Task: estimate the ML-r2SCAN result for Ba6BiP2I3 in C2/m.
Answer: electronic dielectric permittivity εel (r2SCAN meta-GGA) 5.76

Task: estimate the ML-r2SCAN result for ZnAlRhO4 in Imma.
Answer: electronic dielectric permittivity εel (r2SCAN meta-GGA) 4.83

Q: What does ML-r²SCAN and r²SCAN+rVV10 give for Y2MgTe4 in Fd-3m?
A: The optical permittivity ε_opt is 6.88.

Task: estimate the ML-HSE06 result for K4Ba6Mn5Ru5O30 in Cc.
Answer: optical permittivity ε_opt 5.71

Q: What does ML-r2SCAN give for VSi23O48 in P1?
A: The optical permittivity ε_opt is 2.42.

Task: estimate the ML-HSE06, on the structure from r²SCAN+U result for FeBi2O4 in I-42d.
Answer: optical permittivity ε_opt 5.40

Task: estimate the ML-HSE06 result for SrSb2F12 in P-1.
Answer: optical permittivity ε_opt 2.12

Task: estimate the ML-r2SCAN result for C16H10BrNO3 in P-1.
Answer: electronic dielectric permittivity εel (r2SCAN meta-GGA) 3.26

Q: What does ML-r2SCAN give for aluminium arsenite in R-3?
A: The optical permittivity ε_opt is 3.25.

Q: What does ML-r2SCAN give for GeSb4S7 in P-3m1?
A: The electronic dielectric permittivity εel (r2SCAN meta-GGA) is 17.1.

Task: estimate the ML-r²SCANh result for Ca2Zr6O11N2 in C2/m.
Answer: optical permittivity ε_opt 4.20

Q: What does ML-r2SCAN give for Zn2SnS4 in I-42m?
A: The electronic dielectric permittivity εel (r2SCAN meta-GGA) is 5.58.